Formula; Space group; Theory; Density ρ [g/cc]
Mn4NO5; C2/m; ML-DFT (r2SCAN); 4.84
hexagonal Ba2Al3Cu3Ni4; No. 194; ML-DFT (r2SCAN); 6.06